Y<sub>6</sub>CN<sub>3</sub>(01-15) [R3] | ML-r²SCAN | specific surface energy: 1.24 J m-2
Al<sub>4</sub>GeBr<sub>8</sub> [R3m] | ML-HSEsol | heat of formation: -0.96 eV atom⁻¹
film of Bi<sub>3</sub>Ta on a-HfSiO<sub>4</sub> | ML-r²SCAN (remark: a learned potential made the glass; this method failed a lab check) | effective work function: 4.45 eV
WB<sub>2</sub> (tungsten boride) [P6/mmm], B–W antisite pair, charge: 0 | ML-r²SCAN | site-exchange energy for two neighboring atoms: 5.53 eV
Rh<sub>2</sub>Sn/InP(001) Schottky junction | ML-r2SCAN with HSE06 band edges (remark: this method failed a lab check) | Schottky barrier height for electrons: 0.41 eV
amorphous Si88Ta12 oxynitride with 17% N | ML-r²SCAN (remark: a learned potential made the glass) | ΔE<sub>form</sub>: -2.52 eV atom⁻¹
In<sub>x</sub>Ga<sub>1−x</sub>As (x = 0.875)/In<sub>0.0625</sub>Al<sub>0.3125</sub>Ga<sub>0.625</sub>P heterojunction grown on GaAs(001) | ML-HSE06 + spin-orbit coupling (remark: this method failed a lab check) | conduction band step from the first layer to the second layer: 0.63 eV
Ba2O3 [P-1] | ML-G0W0 with spin-orbit coupling | estimated energy gap: 4.66 eV
orthorhombic Ge<sub>2</sub>ON<sub>2</sub>(110) grown on tetragonal Bi<sub>2</sub>O<sub>2</sub>Se(103) | ML-r2SCAN+rVV10 with HSE06 band edges | valence band step from the substrate to the film: -1.43 eV
PdSn<sub>3</sub>/Ge(111) Schottky junction | ML-r2SCAN with HSE06 band edges (remark: this method failed a lab check) | Schottky barrier height for electrons: 0.68 eV
cubic TbNiSb(110) grown on cubic InP(100) | ML-r2SCAN+rVV10 with HSE06 band edges (remark: 4f levels left out) | valence band step from the substrate to the film: 0.81 eV
ZnNiTi2O6 [C2/c], (010) surface | ML-r²SCAN | specific surface energy: 1.00 J m-2
WNiCoTaO<sub>8</sub>(100) [P1], from the bulk band edges | ML-HSE06 | valence band maximum below the vacuum level: 8.54 eV
Bi impurity in Ta at T = 500 K | ML-r²SCAN | Gibbs energy of GB segregation: -0.75 eV
amorphous Sr77Mg13Al10 oxynitride with 37% N | ML-r²SCAN (remark: a learned potential made the glass) | estimated energy gap including band tails: 1.75 eV
Se7O6F30 [P-1], (122) surface | ML-r2SCAN+rVV10 | specific surface energy: 0.11 J m-2
Be<sub>15</sub>AuB<sub>8</sub>P<sub>8</sub>(221) [C2] | ML-r²SCAN | specific surface energy: 1.06 J m-2
InSnF7 [P21/c], (11-1) surface, from the bulk band edges | ML-r²SCAN | valence band maximum below the vacuum level: 10.95 eV
Sr2Ag [Pnma], Sr migration by the vacancy mechanism, path: the easiest | ML-r2SCAN on a learned potential's paths | activation barrier for hopping: 0.38 eV
As2SeS2 [P21/c], F on Se's site | ML-DD-RSH-CAM (remark: further charges may be stable) | E(+1/0) - E<sub>VBM</sub>: 1.24 eV
Cs2Li4LaNiBi2 [P63cm] | ML-r2SCAN+rVV10 | heat of formation: -0.44 eV atom⁻¹
titanium zirconium silicon oxide glass (Zr/(Ti+Zr+Si) = 0.34, Si/(Ti+Zr+Si) = 0.08) | ML-r2SCAN with HSE06's shift (remark: a learned potential made the glass; this method failed a lab check) | estimated Tauc-plot optical bandgap: 4.20 eV
crystalline Ti3ScN4 on amorphous Al2O3 | ML-r²SCAN (remark: a learned potential made the glass) | work per unit area to separate the interface without relaxation: 1.25 J m-2
Ag(111)–BiOI monolayer interface | ML-r2SCAN+rVV10 with HSE06 band edges (remark: this method failed a lab check) | Schottky barrier height for electrons: -0.57 eV